amorphous As75Sr25 oxide / ML-DFT (r2SCAN) (remark: a learned potential made the glass) / estimated band gap Eg including band-tail states 3.26 eV